Rough figures, taken from calculations and perturbed at random.

This section concerns a Σ5(310) grain boundary in Ir with S for its roomy atom, whose segregation energy per defect in approximate r²SCAN (VASP, on a learned potential's structure, mesh ang: 24) is about -2.09 eV.
In approximate DFT-r2SCAN, the (+/0) charge transition level above the VBM associated with O_{As} in cubic AlAs is about 0.76 eV.
Based on approximate DFT-r2SCAN, the lowest energy found relative to the nearest-neighbour configuration for defects 4.17 Å apart in charge state -1 for the (V_{O}–V_{Sc}) defect complex in bixbyite Sc2O3 is estimated at about 1.91 eV.
The (-/2-) charge transition level above the VBM for the (V_{Ga}–H_{i}) defect complex in β-Ga2O3 (C2/m, No. 12) (remark: v_Ga–H_i can rearrange into a lower defect), according to approximate DFT-r2SCAN, is about 1.16 eV.
Method: approximate DFT-r2SCAN; property: impurity energy at the interface relative to the Ge interior; structure: interstitial Na at the GaAs/Ge(001) interface (at a coverage of 0.78 × 10¹⁴ atoms cm⁻²); value: -0.12 eV.
System: O migration by the vacancy mechanism in ZrN (Fm-3m, rock-salt, on N's site, paired with a vacancy of N); functional: approximate DFT-r2SCAN; energy barrier for three-dimensional migration: about 3.6 eV.
Question: For substitutional Sn on Ge or Si sites at the Si0.5Ge0.5/Si(001) interface (at a coverage of 1.69 × 10¹⁴ atoms cm⁻²) (remark: the alloy is an ordered stand-in), what is the interfacial segregation energy relative to bulk Si0.5Ge0.5 in approximate DFT-r2SCAN? Answer: about -0.01 eV.
As for a tetragonal BaS3(001)/cubic BaTe(100) stack, the conduction band step from the substrate to the film with approximate r²SCAN+rVV10 with HSE06 band edges comes out at about -0.62 eV.
For the (In_{Sn}–In_{Sn}) defect complex in rutile SnO2, we find the approximate DFT-HSE06 (+/0) charge transition level below the CBM to be 2.98 eV.
In this work, the segregation energy relative to the bulk for Sn_Si on the film side of the a-Ti0.62(Si,Ge)0.38/Si0.5Ge0.5 interface (sample 3, site 1, coordination: 4 Ti + 3 Ge) at the approximate HSE06 (VASP, unrelaxed, k points: 2, spin orbit: False) level is about 0.08 eV.
Density functional theory with approximate DFT-r2SCAN puts the site energy inside GaP with respect to that inside Si for interstitial Na at the GaP/Si(001) interface (at a coverage of 1.69 × 10¹⁴ atoms cm⁻²) at about 0.11 eV.
Based on approximate DFT-HSE06, the interstitial energy in the AlN interior with respect to the main interface site for Cu as an interstitial at the interface of AlN on GaN(0001) (2.85×10¹⁴ per cm²) is estimated at 0.5 eV.
We report the approximate DFT-HSE06 site energy inside Si0.5Ge0.5 with respect to that inside Si for interstitial H at the Si0.5Ge0.5/Si(111) interface (at a coverage of 1.95 × 10¹⁴ atoms cm⁻²) (remark: the alloy is an ordered stand-in) as -0.03 eV.
Applied to a Σ3 (112) twin boundary in molybdenum with oxygen replacing the host atom at the spacious site, approximate DFT-r2SCAN gives the segregation energy per defect as -1.6 eV.
Modelling platinum in gold at 850 K with approximate DFT-r2SCAN, one finds that the segregation energy at the most favorable site is about -0.23 eV.
Result for Al0.8125In0.1875Sb/Ga0.0625Al0.9375Sb, pseudomorphic on GaSb(001), approximate HSE06 with spin–orbit coupling level, valence band step from the second layer to the first layer: about 0.03 eV.
System: Cd on Ga's site next to Cd on Ga's site in zinc-blende GaP (F-43m); functional: approximate DFT-HSE06; pair binding energy (positive = bound) for (Cd_{Ga}-Cd_{Ga})[2-] formed from Cd_{Ga}[-] + Cd_{Ga}[-]: about -0.5 eV.
Entry for titanium hopping between interstitial positions in zircon-type HfSiO4 (+2 charge state, unpaired electrons: 2): approximate DFT-r2SCAN migration barrier ΔEm in all three dimensions (upper limit) = about 2.13 eV.
